ML-r²SCAN gives amorphous SiO2/HfO2 with an oxide layer of 75% Ba and 25% Zr (remark: a learned potential made the glass; this method failed a lab check; the HfO2 is largely crystalline) a Vth shift of -1.134 V.
ML-r²SCAN gives BiAgLiNa4P (space group P21/m) a B0 of 23.9 GPa.
ML-r²SCAN+rVV10 gives melt-quenched amorphous Si29.1B10.8O31.9N28.3 (remark: a learned potential made the glass) a volumetric mass density of 2.47 g/cc.
ML-r²SCAN+rVV10 gives melt-quenched amorphous La-Nb-O (cation ratio La:Nb = 65:35) (remark: a learned potential made the glass) a formation energy relative to the pure elements of -3.48 eV atom⁻¹.
ML-r²SCAN gives AgPd3Mn (space group P21/m) a B0 of 147 GPa.
ML-r²SCAN+rVV10 predicts that Ag2SiTeS2 (space group Imm2) has a valence-band hole effective mass of 0.69 m_0.
ML-r²SCAN gives the dilute limit of As doping in zirconium (space group P63/mmc) a ΔH_sol (elemental solute reference) of -1.45 eV.
ML-r²SCAN+rVV10 with HSE06 band edges predicts that fcc Ac(100)/cubic ZnS(110) (remark: this method failed a lab check) has an n-type barrier height of 1.06 eV.
ML-HSE06 on a learned potential's paths predicts that Eu_i diffusion in Eu4SBr6 (space group P63mc) (ion charge: 2, path: the easiest) has an E_mig of 1.79 eV.
ML-r²SCAN+rVV10 predicts that Si12H14Cu3N16O6 (space group P-1) has a predicted electronic band gap of 0.57 eV.
ML-r²SCAN with HSE06 band edges predicts that O-terminated diamond(111) with a Pt2Ge overlayer (remark: this method failed a lab check) has an n-type barrier height of 3.80 eV.
ML-r²SCAN gives melt-quenched amorphous La/Si/Sn-doped Nb2O5 (10 cation % La, 7 cation % Si and 7 cation % Sn) (remark: a learned potential made the glass) a DC dielectric constant of 20.6.